PaRu2B2 [Fddd] was studied in ML-r2SCAN meta-GGA, where its phonon-limited resistivity at 300 K equals 69 μΩ cm.
the Al(111) (Fm-3m)/Ca3GeO(001) (Imma) interface was studied in ML-r2SCAN+rVV10 (remark: this method failed a lab check), where its work of separation equals 1.07 J/m².
YPd3 in contact with SiGe(110) was studied in ML-r2SCAN with HSE06 band edges (remark: this method failed a lab check), where its electron barrier equals 0.73 eV.
Within ML-r2SCAN meta-GGA, PrTc3Ni3MoAs3O25 [P-3] (remark: without LO-TO splitting) is found to have a highest zone-center phonon of 953 cm⁻¹.
the (01-13) CeAl2Zn2 surface [P-3m1] was studied in ML-r2SCAN meta-GGA, where its work function equals 3.79 eV.
Within ML-r2SCAN meta-GGA, PdGa5 on GaP(001) is found to have an interface energy of 0.66 J/m².
BaWO4 [P4/nbm] was studied in ML-HSE06 hybrid DFT, where its predicted band gap equals 5.44 eV.
NbCuP2 [Pnma] was studied in ML-r2SCAN meta-GGA, where its shear modulus equals 86 GPa.
Within ML-r2SCAN meta-GGA, Hf5Ti7Cr2Ru4Rh8 [P-4m2] is found to have a plasma frequency of 2.92 eV.
Within ML-r2SCAN+rVV10, the (110) NiIrSi2 surface [Pmn21] is found to have a work function of 4.82 eV.
In24TaPa7O56 [Fmm2] was studied in ML-r2SCAN meta-GGA, where its formation energy equals -2.38 eV per atom.
Within ML-r2SCAN meta-GGA, the (01-18) surface of LiGa2As2 [R-3m] is found to have a work function of 4.28 eV.
the (001) Pd2Ag surface [Immm] was studied in ML-r2SCAN meta-GGA, where its work function equals 4.77 eV.
the (11-21) YNiZn surface [P-62m] was studied in an ML model of the study of adsorption in HSE06 (starting from r2SCAN's structures), where its adsorption energy of Cl by HSE06 equals -2.49 eV.
Sr2Cu4Zn5 [Fmmm] was studied in ML-r2SCAN meta-GGA, where its shear modulus equals 27.3 GPa.
AgGe2InS6 [C2/c] was studied in ML-r2SCAN+rVV10, where its hole mass equals 1.45 m_e.